Estimated by a model fitted to DFT

Formula, Functional, Remark, Result
V₃B₄(110) [Immm]/TiRe(111) [Pm3̄m], surrogate r2SCAN+rVV10, -, work per unit area to separate the interface into two free surfaces 5 J/m²
W₂B(101) [I4/mcm]/CuPN₂(101) [I4̄2d], surrogate r2SCAN+rVV10, this method failed a lab check: work of separation, work per unit area to separate the interface into two free surfaces 4.02 J/m²
WN(101̄0) [P6̄m2]/AgScSe₂(101̄0) [P3̄m1], surrogate r2SCAN+rVV10, this method failed a lab check: work of separation, work per unit area to separate the interface into two free surfaces 0.43 J/m²
Pm-3m ThTe(111) on P63/mmc Mo2GaC(0001), surrogate r2SCAN+rVV10, -, work per unit area to separate the interface into two free surfaces 3.21 J/m²
WS₂(0001) [P6₃/mmc]/La₂O₂S(0001) [P3̄m1], surrogate r2SCAN+rVV10, -, work per unit area to separate the interface into two free surfaces 0.36 J/m²
TiSe₂(0001) [P3̄m1]/AlGaN₂(010) [Pmc2₁] [wurtzite (10-10)], surrogate r2SCAN+rVV10, this method failed a lab check: work of separation, work per unit area to separate the interface into two free surfaces 0.5 J/m²
Ir₂P(100) [Fm3̄m]/Nb₂GaC(0001) [P6₃/mmc], surrogate r2SCAN+rVV10, -, work per unit area to separate the interface into two free surfaces 6.62 J/m²
ZrN(100) [Fm3̄m]/NbP(001) [I4₁md], surrogate r2SCAN+rVV10, -, work per unit area to separate the interface into two free surfaces 5.12 J/m²
CrB₄(101) [Pnnm]/NbAs(001) [I4₁md], surrogate r2SCAN+rVV10, -, work per unit area to separate the interface into two free surfaces 4.34 J/m²
Pt(111) [Fm3̄m]/Mo₃Si(100) [Pm3̄n], surrogate r2SCAN+rVV10, -, work per unit area to separate the interface into two free surfaces 4.91 J/m²
ZrAl₃(001) [I4/mmm]/HfTe₂(0001) [P3̄m1], surrogate r2SCAN+rVV10, -, work per unit area to separate the interface into two free surfaces 0.64 J/m²
PbBrF(001) [P4/nmm]/RbCl(100) [Fm3̄m], surrogate r2SCAN+rVV10, -, work per unit area to separate the interface into two free surfaces 0.18 J/m²
CuAlTe₂(110) [I4̄2d]/Si(111) [Fd3̄m], surrogate r2SCAN+rVV10, -, work per unit area to separate the interface into two free surfaces 1.59 J/m²
GeTe(112̄0) [R3m]/Rb₂Te(110) [Fm3̄m], surrogate r2SCAN+rVV10, -, work per unit area to separate the interface into two free surfaces 0.48 J/m²
Pt₂Si₃(101̄0) [P6₃/mmc]/LaS(100) [Fm3̄m], surrogate r2SCAN+rVV10, -, work per unit area to separate the interface into two free surfaces 1.75 J/m²
Pnma PdSi(101) on Pnma CsPbBr3(010), surrogate r2SCAN+rVV10, this method failed a lab check: work of separation, work per unit area to separate the interface into two free surfaces 0.69 J/m²
ZrSi₂(010) [Cmcm]/MgSc₂S₄(110) [Fd3̄m], surrogate r2SCAN+rVV10, this method failed a lab check: work of separation, work per unit area to separate the interface into two free surfaces 1.6 J/m²
interface between Ce(111) and SrMoO₃(110) (cubic perovskite type), surrogate r2SCAN+rVV10, "this method has passed no lab check, and failed one on pairs that react", reversible work per unit area to separate the interface into two free surfaces 2.89 J/m²
HfTe₅(010) [Cmcm]/ThO₂(111) [Fm3̄m], surrogate r2SCAN+rVV10, this method failed a lab check: work of separation, work per unit area to separate the interface into two free surfaces 0.33 J/m²
InBO₃(101̄1) [R3̄c]/Ca₂SiO₄(010) [Pnma], surrogate r2SCAN+rVV10, -, work per unit area to separate the interface into two free surfaces 2.11 J/m²
MoO₂(100) [P4₂/mnm]/NdHg(100) [Pm3̄m], surrogate r2SCAN+rVV10, -, work per unit area to separate the interface into two free surfaces 3.23 J/m²
P-6m2 WC(10-10) on Pmn21 Te2SO7(010), surrogate r2SCAN+rVV10, this method failed a lab check: work of separation, work per unit area to separate the interface into two free surfaces 0.37 J/m²
P-31c Ti3O(10-10) on Fm-3m Co(110), surrogate r2SCAN+rVV10, -, work per unit area to separate the interface into two free surfaces 4.94 J/m²
PdSi(011) [Pnma]/V₃S(110) [I4̄2m], surrogate r2SCAN+rVV10, -, work per unit area to separate the interface into two free surfaces 2.74 J/m²